Estimates, from a fitted model

# ML-estimated bandgap [eV]; ML-estimated volume per atom [Å³ per atom]; ML-estimated compression modulus [gigapascals]; ML-estimated elastic modulus [GPa]
Y2CrN3 (Immm): 0.9 12.68 170 270
SbOI: 2.3 25.4 26 37
Ba3Gd4Cu3S11: 2.2 23.3 61 80
Ba3In4Se9: 2.2 30.5 32 43
K0.01Li0.99SbS2 (C2/c): 1.3 21.5 29 40
Tl2NbAgSe4: 1.7 28.0 24 25
In6SnTe10: 0.9 34.9 25 33
ScCoS3: 0.78 17.88 75 100
Gd3Mg2GeH9O13: 5.4 9.34 90 110
KCdO2: 2.8 15.61 68 80
Bi3Cl0.4I0.6O4: 2.7 19.65 41 54
K2Nb4O11: 3.6 14.59 90 130
Rb3Cu2I7: 1.8 40.6 12 14
Li2KS4As: 3.0 22.5 26 28
Ca3Mn1.75Ru0.25O7: 1.2 11.47 140 170
P2GeTeO6 (R3): 3.6 15.87 33 59
BaGe4O10W (P4/ncc): 3.6 15.14 79 80
BiAs3(PbO4)3: 3.3 14.93 66 73
BaPd(AsO3)4: 2.4 14.47 50 71
SnS0.88Se0.12 (Pnma): 1.1 24.7 36 49
C3DyLi3O9: 6.5 10.61 64 80
EuIn3GeS8: 2.2 23.3 45 55
YbIO (P4/nmm): 2.8 23.2 39 59
LiIn0.95Ga0.05S2 (Pna21): 3.5 22.3 41 46